Estimated by a model fitted to DFT

the Zr$_{2}$Ni(110) [I4/mcm]/LiRhO$_{2}$(0001) [R$\bar{3}$m] interface was studied in ML-r2SCAN+rVV10 (remark: this method failed a lab check: work of separation), where its W$_{sep}$ equals 1.65 J/m2.
the Li$_{3}$Sb(100) [Fm$\bar{3}$m]/Rb$_{2}$HgO$_{2}$(001) [I4/mmm] interface was studied in ML-r2SCAN+rVV10, where its W$_{sep}$ equals 0.87 J/m2.
the NiSi(111) [Pnma]/Sn(101) [I4$_{1}$/amd] interface was studied in ML-r2SCAN+rVV10, where its W$_{sep}$ equals 2.22 J/m2.
Au(001) deposited on fluorite-type CaF$_{2}$(110) was studied in ML-r2SCAN+rVV10 (remark: this method failed a lab check: a work of adhesion's change between two substrates), where its W$_{sep}$ equals 0.53 J/m2.
Within ML-r2SCAN+rVV10, the K$_{2}$PtS$_{2}$(011) [Immm]/AgCoO$_{2}$(10$\bar{1}$0) [P6$_{3}$/mmc] interface is found to have a W$_{sep}$ of 0.53 J/m2.
the CuSe$_{2}$(010) [Pnnm]/SnSe$_{2}$(0001) [P$\bar{3}$m1] interface was studied in ML-r2SCAN+rVV10 (remark: this method failed a lab check: work of separation), where its W$_{sep}$ equals 0.25 J/m2.
the TaB$_{2}$(0001) [P6/mmm]/TiC(100) [Fm$\bar{3}$m] interface was studied in ML-r2SCAN+rVV10, where its W$_{sep}$ equals 4.46 J/m2.
Within ML-r2SCAN+rVV10, the Fe$_{3}$Al$_{2}$Si$_{4}$(010) [Cmcm]/NiSi$_{2}$(111) [Fm$\bar{3}$m] interface is found to have a W$_{sep}$ of 3.05 J/m2.
the HoN(100) [Fm$\bar{3}$m]/RbI(110) [Fm$\bar{3}$m] interface was studied in ML-r2SCAN+rVV10, where its W$_{sep}$ equals 0.27 J/m2.
Within ML-r2SCAN+rVV10, Pm-3n V3Ge(100) on R-3m NaHF2(11-20) (remark: this method failed a lab check: work of separation) is found to have a W$_{sep}$ of 0.89 J/m2.
Within ML-r2SCAN+rVV10, the Ti$_{3}$SiC$_{2}$(0001) [P6$_{3}$/mmc]/Tm$_{2}$O$_{2}$S(0001) [P$\bar{3}$m1] interface (remark: this method failed a lab check: work of separation) is found to have a W$_{sep}$ of 2.71 J/m2.
Within ML-r2SCAN+rVV10, the Ni$_{3}$Se$_{2}$(01$\bar{1}$2) [R32]/YbHg(110) [Pm$\bar{3}$m] interface is found to have a W$_{sep}$ of 1.85 J/m2.
the IrO$_{2}$(100) [P4$_{2}$/mnm]/NbIr(101) [P4/mmm] interface was studied in ML-r2SCAN+rVV10, where its W$_{sep}$ equals 4 J/m2.
the ScGe(111) [Cmcm]/Nd$_{2}$O$_{3}$(0001) [P$\bar{3}$m1] interface was studied in ML-r2SCAN+rVV10 (remark: this method failed a lab check: work of separation), where its W$_{sep}$ equals 1.34 J/m2.
Within ML-r2SCAN+rVV10, Pm-3m TiRu(110) on Pnma YAlO3(001) (remark: this method failed a lab check: work of separation) is found to have a W$_{sep}$ of 2.53 J/m2.
Within ML-r2SCAN+rVV10, the Nb$_{3}$Se$_{4}$(10$\bar{1}$0) [P6$_{3}$/m]/GaF$_{3}$(10$\bar{1}$4) [R$\bar{3}$c] interface (remark: this method failed a lab check: work of separation) is found to have a W$_{sep}$ of 1.21 J/m2.
P4/nmm SrHBr(001) on P21/c As2Se3(010) was studied in ML-r2SCAN+rVV10, where its W$_{sep}$ equals 0.25 J/m2.
Within ML-r2SCAN+rVV10, CuAu(101) deposited on delafossite-type PdCoO$_{2}$(01$\bar{1}$2) (remark: this method has passed no lab check, and failed one on pairs that react) is found to have a W$_{sep}$ of 1.8 J/m2.
Within ML-r2SCAN+rVV10, Sr(111) deposited on orthorhombic perovskite-type LaGaO$_{3}$(100) (remark: this method failed a lab check: a work of adhesion's change between two substrates) is found to have a W$_{sep}$ of 1.87 J/m2.
Within ML-r2SCAN+rVV10, Fm-3m CdO(100) on P41212 SiO2(100) is found to have a W$_{sep}$ of 2.02 J/m2.
Within ML-r2SCAN+rVV10, the SiO$_{2}$(110) [I$\bar{4}$2d]/CuGaO$_{2}$(01$\bar{1}$2) [R$\bar{3}$m] interface is found to have a W$_{sep}$ of 1.21 J/m2.
Pm-3m RuAl(110) on Pmmn RuB2(100) was studied in ML-r2SCAN+rVV10, where its W$_{sep}$ equals 4.96 J/m2.
Within ML-r2SCAN+rVV10, P63/mmc Ti(10-11) on P21/c TlAsS2(001) (remark: this method failed a lab check: work of separation) is found to have a W$_{sep}$ of 3.66 J/m2.
Within ML-r2SCAN+rVV10, the Cr$_{3}$C$_{2}$(001) [Pnma]/HfSiS(001) [P4/nmm] interface is found to have a W$_{sep}$ of 2.17 J/m2.